Estimates, from a fitted model

For each compound: ML-estimated thermal conductivity [W/(m K)]; ML-estimated volume per atom [Å³]; ML-estimated fusion temperature [K]
SnGa₂BaS₆ | 0.91 24.4 1300
ZnC₂O₄ | 2.96 10.40 920
Ir₂Sm₂S₇ | 3.79 18.85 1700
NbEr₂Ge₂I₃O₈ | 1.56 19.07 1400
SmNiAs | 8.3 18.89 1700
MgGeP2 | 21.5 21.9 1300
CaAgTe₂ | 4.60 27.8 1200